Estimated by a model fitted to DFT

{"compound": "trigonal Mg3Nb6O11(11-20) grown on rhombohedral InF3(10-14)", "method": "estimated r²SCAN+rVV10", "work of interfacial separation [J/m2]": 2.44}
{"compound": "L12 CuAu3(111) grown on fcc Cu(110)", "method": "estimated r²SCAN+rVV10", "work of interfacial separation [J/m2]": 3}
{"compound": "orthorhombic Pt2Ge3(001) grown on hexagonal LaZn5(10-10)", "method": "estimated r²SCAN+rVV10", "work of interfacial separation [J/m2]": 2.46}
{"compound": "WC-type MoP(0001) grown on tetragonal LaOF(101)", "method": "estimated r²SCAN+rVV10", "remark": "this method failed a lab check: work of separation", "work of interfacial separation [J/m2]": 1.27}
{"compound": "orthorhombic P2O5(100) grown on ferroelectric orthorhombic ZrO2(100)", "method": "estimated r²SCAN+rVV10", "work of interfacial separation [J/m2]": 0.86}
{"compound": "Cmcm YSi(001) on Fd-3m Ge(110)", "method": "estimated r²SCAN+rVV10", "remark": "this method failed a lab check: work of separation", "work of interfacial separation [J/m2]": 1.73}
{"compound": "tetragonal BaO2(001) grown on tetragonal BaTe3(001)", "method": "estimated r²SCAN+rVV10", "work of interfacial separation [J/m2]": 0.25}
{"compound": "orthorhombic ZrPtGe(001) grown on WC-type ZrTe(11-20)", "method": "estimated r²SCAN+rVV10", "work of interfacial separation [J/m2]": 2.65}
{"compound": "orthorhombic Ru2Si(001) grown on rhombohedral InSe(0001)", "method": "estimated r²SCAN+rVV10", "remark": "this method failed a lab check: work of separation", "work of interfacial separation [J/m2]": 0.91}
{"compound": "monoclinic Nb6C5(11-1) grown on bcc Li(100)", "method": "estimated r²SCAN+rVV10", "work of interfacial separation [J/m2]": 2.45}
{"compound": "hexagonal Dy(0001) grown on bcc Cs(100)", "method": "estimated r²SCAN+rVV10", "work of interfacial separation [J/m2]": 0.56}
{"compound": "B2 HoMg(100) grown on ferroelectric orthorhombic ZrO2(100)", "method": "estimated r²SCAN+rVV10", "remark": "this method failed a lab check: work of separation", "work of interfacial separation [J/m2]": 2.85}
{"compound": "monoclinic NbTe2(20-1) grown on rhombohedral InF3(01-12)", "method": "estimated r²SCAN+rVV10", "remark": "this method failed a lab check: work of separation", "work of interfacial separation [J/m2]": 0.21}
{"compound": "hexagonal ZrNi3(0001) grown on fcc Au(111)", "method": "estimated r²SCAN+rVV10", "work of interfacial separation [J/m2]": 3.31}
{"compound": "Cmcm ZrSi(001) on F-43m CdS(110)", "method": "estimated r²SCAN+rVV10", "remark": "this method failed a lab check: work of separation", "work of interfacial separation [J/m2]": 1.39}
{"compound": "I-42m Cu2HgGeS4(001) on I4/m Ba2CaWO6(110)", "method": "estimated r²SCAN+rVV10", "work of interfacial separation [J/m2]": 0.87}
{"compound": "P63/mmc C(0001) on P-62m NaO(10-10)", "method": "estimated r²SCAN+rVV10", "remark": "this method failed a lab check: work of separation", "work of interfacial separation [J/m2]": 0.43}
{"compound": "tetragonal ZnF2(100) grown on tetragonal GeO2(100)", "method": "estimated r²SCAN+rVV10", "work of interfacial separation [J/m2]": 0.28}
{"compound": "interface between Sr(111) and WB(110) (α-MoB structure)", "method": "estimated r²SCAN+rVV10", "remark": "this method has passed no lab check, and failed one on pairs that react", "work of separation (WoS) [J/m2]": 2.1}
{"compound": "CsCl-type HoHg(111) grown on orthorhombic IrSi(011)", "method": "estimated r²SCAN+rVV10", "work of interfacial separation [J/m2]": 3.13}
{"compound": "Pm-3n Cr3Si(100) on I4/mmm In(110)", "method": "estimated r²SCAN+rVV10", "work of interfacial separation [J/m2]": 2.51}
{"compound": "orthorhombic CsPbBr3(010) grown on tetragonal AgLaOS(001)", "method": "estimated r²SCAN+rVV10", "work of interfacial separation [J/m2]": 0.8}
{"compound": "cubic V3Si(100) grown on fcc Ag(111)", "method": "estimated r²SCAN+rVV10", "work of interfacial separation [J/m2]": 2.48}
{"compound": "trigonal ZrS2(0001) grown on rhombohedral Ga2O3(0001)", "method": "estimated r²SCAN+rVV10", "work of interfacial separation [J/m2]": 0.36}
{"compound": "Fm-3m NbN(100) on P-3m1 PtSe2(0001)", "method": "estimated r²SCAN+rVV10", "work of interfacial separation [J/m2]": 1.27}
{"compound": "orthorhombic MoP2(111) grown on cubic FeNi3(110)", "method": "estimated r²SCAN+rVV10", "work of interfacial separation [J/m2]": 3.79}
{"compound": "D0a TaNi3(010) grown on cubic Li3Sb(110)", "method": "estimated r²SCAN+rVV10", "remark": "this method failed a lab check: work of separation", "work of interfacial separation [J/m2]": 2.39}
{"compound": "cubic PtP2(110) grown on monoclinic Gd3BiO3(100)", "method": "estimated r²SCAN+rVV10", "work of interfacial separation [J/m2]": 1.61}
{"compound": "Fm-3m Pd(111) on Pnma IrGe(011)", "method": "estimated r²SCAN+rVV10", "work of interfacial separation [J/m2]": 3.29}
{"compound": "cubic LaNi2(111) grown on orthorhombic HfSi2(010)", "method": "estimated r²SCAN+rVV10", "work of interfacial separation [J/m2]": 3.21}
{"compound": "cubic ScPd3(100) grown on tetragonal NbP(103)", "method": "estimated r²SCAN+rVV10", "work of interfacial separation [J/m2]": 3.1}
{"compound": "B2 VTc(100) grown on tetragonal PtS(001)", "method": "estimated r²SCAN+rVV10", "remark": "this method failed a lab check: work of separation", "work of interfacial separation [J/m2]": 4.37}